ML-r²SCAN+rVV10 with HSE06 band edges predicts that Au(111) on CuAlO2(01−12) (delafossite structure) has a φBn of 2.0 eV.

ML-r²SCAN+rVV10 with HSE06 band edges predicts that CuPd(110) on an Al-terminated LiAlO2(101) substrate has a φBn of 3.6 eV.

ML-r²SCAN+rVV10 with HSE06 band edges predicts that CuPd(110) on a Mg-terminated KMgF3(001) substrate has a φBn of 4.9 eV.

ML-r²SCAN+rVV10 with HSE06 band edges predicts that CuAu(101) on YPO4(100) (zircon structure) has a φBn of 3.9 eV.

ML-r²SCAN+rVV10 with HSE06 band edges gives Sb(0001) on a Zr-terminated CaZrO3(010) substrate a φBn of 3.0 eV.

ML-r²SCAN+rVV10 with HSE06 band edges predicts that Au(001) on a BaSO4(100) substrate has a φBn of 3.9 eV.

ML-r²SCAN+rVV10 with HSE06 band edges predicts that Al(001) on a ZrSiO4(100) substrate has a φBn of 1.5 eV.

ML-r²SCAN+rVV10 with HSE06 band edges predicts that Cu(111) on MgSiN2(100) (β-NaFeO2 structure) has a φBn of 3.3 eV.

ML-r²SCAN+rVV10 with HSE06 band edges gives Cu3Au(111) on a NaCl(001) substrate a φBn of 3.2 eV.

ML-r²SCAN+rVV10 with HSE06 band edges gives Rh(001) on Li-ended LiAlO2(101) (γ-LiAlO2 structure) a φBn of 2.8 eV.

ML-r²SCAN+rVV10 with HSE06 band edges gives Cu3Au(111) on a Sr-terminated SrHfO3(101) substrate a φBn of 2.8 eV.

ML-r²SCAN+rVV10 with HSE06 band edges predicts that Pt3Sn(111) on a KBr(110) substrate has a φBn of 2.9 eV.

ML-r²SCAN+rVV10 with HSE06 band edges predicts that Ca(001) on a ZnO(10−10) substrate has a φBn of -0.5 eV.

ML-r²SCAN+rVV10 with HSE06 band edges gives CoAl(110) on a LiGaO2(010) substrate a φBn of 1.3 eV.

ML-r²SCAN+rVV10 with HSE06 band edges gives Cd(0001) on a KBr(001) substrate a φBn of 2.4 eV.

ML-r²SCAN+rVV10 with HSE06 band edges gives TiN(001) on a Si2N2O(010) substrate a φBn of 3.7 eV.

ML-r²SCAN+rVV10 with HSE06 band edges gives Pt(001) on an YTaO4(−111) substrate a φBn of 2.6 eV.

ML-r²SCAN+rVV10 with HSE06 band edges predicts that Ag(111) on a Si2N2O(110) substrate has a φBn of 4.3 eV.

ML-r²SCAN+rVV10 with HSE06 band edges gives Sc(0001) on HfGeO4(112) (scheelite structure) a φBn of 1.7 eV.

ML-r²SCAN+rVV10 with HSE06 band edges predicts that Ta(110) on a TeO2(101) substrate has a φBn of 1.7 eV.

ML-r²SCAN+rVV10 with HSE06 band edges predicts that Pb(001) on an α-cristobalite-type SiO2(101) substrate has a φBn of 3.4 eV.

ML-r²SCAN+rVV10 with HSE06 band edges gives TiAl(101) on a SrSnO3(001) substrate a φBn of -0.3 eV.

ML-r²SCAN+rVV10 with HSE06 band edges predicts that Pb(001) on an YAlO3(001) substrate has a φBn of 3.5 eV.

ML-r²SCAN+rVV10 with HSE06 band edges gives Co(0001) on an AlF3(11−20) substrate a φBn of 2.2 eV.

ML-r²SCAN+rVV10 with HSE06 band edges predicts that Ti(0001) on a Sr-terminated SrHfO3(010) substrate has a φBn of 1.1 eV.

ML-r²SCAN+rVV10 with HSE06 band edges predicts that Au(001) on Sr-ended SrHfO3(010) (orthorhombic perovskite structure) has a φBn of 3.4 eV.

ML-r²SCAN+rVV10 with HSE06 band edges gives CoAl(110) on a NaTaO3(010) substrate a φBn of 0.4 eV.

ML-r²SCAN+rVV10 with HSE06 band edges predicts that Sn(100) on an AlF3(11−20) substrate has a φBn of 1.4 eV.

ML-r²SCAN+rVV10 with HSE06 band edges gives Co(0001) on NaCl(110) (rock salt structure) a φBn of 2.5 eV.

ML-r²SCAN+rVV10 with HSE06 band edges predicts that Pd(111) on a CuAlO2(01−12) substrate has a φBn of 2.1 eV.

ML-r²SCAN+rVV10 with HSE06 band edges gives Cu3Au(111) on a ZnWO4(010) substrate a φBn of 0.8 eV.

ML-r²SCAN+rVV10 with HSE06 band edges gives CuAu(101) on a MgAl2O4(001) substrate a φBn of 3.6 eV.